Values estimated by a neural network:

crystal & symmetry & system & method & remark & result \\
\hline
ZnSTe (31.25% Te)/ZnSSe (81.25% Se) heterojunction (substrate: GaAs(001)) & - & - & ML-HSE06 with spin–orbit coupling & this method failed a lab check & valence band offset of ZnS0.6875Te0.3125 with respect to ZnS0.1875Se0.8125 0.43 eV \\
Mo2Se3S & P-6m2 & S vacancy & ML-r2SCAN+rVV10 with HSE06 band edges & further charges may be stable & transition level ε(-/0) measured from the VBM 0.79 eV \\
Ca3La2Ni7 & P4/mmm, no. 123 & - & ML-r2SCAN+rVV10 & - & ΔEf -0.11 eV per atom \\
Sc2PtO & C2/m, no. 12 & - & ML-DFT-r2SCAN & - & ΔEf -2.22 eV per atom \\
ZrRh5In2(001) slab & I4/mmm, no. 139 & - & ML-DFT-r2SCAN & - & specific surface energy 1.51 J/m^2 \\
amorphous GaSiTeSe (atomic ratio Ga:Si:Te:Se = 20:7:17:56) & - & - & ML-DFT-HSE06 & a learned potential made the glass & predicted bandgap without tail states 1.81 eV \\
Tl3Sc2InSe6 & C2/m, no. 12 & - & ML-r2SCAN and r2SCAN+rVV10 & - & clamped-ion dielectric permittivity ε(∞) 9.7 \\
Al0.0625Ga0.9375As0.4375Sb0.5625/InP on InP(001) & - & - & ML-HSE06 with spin–orbit coupling & this method failed a lab check & valence band offset of Al0.0625Ga0.9375As0.4375Sb0.5625 with respect to InP 0.86 eV \\
amorphous Ge48Ga35Se17 & - & - & ML-r2SCAN+rVV10 & a learned potential made the glass & density ρ 5.19 g cm⁻³ \\
Ba3GeO5 & P4/ncc, no. 130 & - & ML-DFT-r2SCAN & - & ΔEf -2.74 eV per atom \\
SrNb3Cl3F6 & C2/m, no. 12 & - & ML-DFT-HSE06 & - & predicted band gap 2.14 eV \\
CsRbBi2S4O16 & P-43m & - & ML-DFT-r2SCAN & without LO-TO splitting & ω_max(Γ) 1236 cm^-1 \\
Sr2Sc3In4 & P21/c & - & ML-DFT-r2SCAN & - & ΔEf -0.50 eV per atom \\
Ba6Ra9Sb10S40 & I-4, no. 82 & - & ML-r2SCAN+rVV10 & - & ΔEf -1.38 eV per atom \\
amorphous Al0.41Te0.04Se0.55 & - & - & ML-r2SCAN with HSE06's shift & a learned potential made the glass; this method failed a lab check & predicted optical gap E_opt from Tauc extrapolation 2.54 eV \\
amorphous Nb13Fe52Te35 & - & - & ML-r2SCAN+rVV10 & a learned potential made the glass & modulus of elasticity 53 GPa \\